Surrogate-model predictions

We ran surrogate r2SCAN+rVV10 on the rhombohedral Bi2Te2Se(0001)/monoclinic In2Ge2O7(010) interface and found that its work of separation is 0.44 J/m².

When Pm-3m NbO(100) on P6/mmm YCu5(0001) is calculated with surrogate r2SCAN+rVV10, the work of separation is 3.19 J/m².